Estimates, from a fitted model

# ML-estimated highest phonon frequency [cm⁻¹]
Ca(HS)2 = 2894
InP0.9Sb0.1 = 324
Rb2PtF4 = 511
LaTa3NbSb3O16 = 918
Rb2CoSe2 = 260
Ge2SbS4 = 380
Rb4FeSiBiO7 = 905
AgGa(CN)4 = 2237
Yb2ZnIrO6 = 674
Fe2PtC6N6 = 2299
Cd6Br3O2 [Ia-3d] = 455
BaCuO2 (barium cuprate) = 542
Ca2DyAl3O8 = 846
TiFeBi0.48Sm0.52PbO6 = 729
RbTiO3 = 835
SrV2Cl12 = 464
Na6Mo5Te3O24 = 939
Co(BCl4)Cl = 816
NaPtC2 [P4_2/mmc] = 2092
Nd2Mo2O9 = 894
Cs2C2Te = 1468
Rb3Eu2Lu3GeS10 = 352
SrY2MgO5 = 680
Cr2PbO4 = 665
NaAg4CNO3 = 1505
ErH2BrO2 = 2341
Na2LiSc0.99Cr0.01F6 = 564
YCo0.92Ti0.08O3 = 677
Ti0.9Si0.1O2 [P4_2/mnm] = 881
K3LaI6 = 151
Sc0.67Ta0.33N0.87O0.1 = 668
TlB2.25Yb0.75O5 = 1508